These calculated values have been blurred a little, so none is exact

With approximate HSE06, we obtain for the (v_Hf–Ti_Hf) defect complex in tetragonal hafnium silicate (No. 141) (remark: Ti_Hf–v_Hf(-4) may not be converged; v_Hf(-4) may not be converged) a complex binding energy (Ti_Hf^{×} + v_Hf′′′′ -> (Ti_Hf–v_Hf)′′′′, energy released on pairing) of 0.78 eV.

Calculations on the (v_O–B_Mg) defect complex in cubic magnesium oxide (No. 225) with approximate HSE06 (remark: B_Mg–v_O can rearrange into a lower defect) yield a complex binding energy (B_Mg^{•} + v_O^{×} -> (B_Mg–v_O)^{•}, energy released on pairing) of -0.08 eV.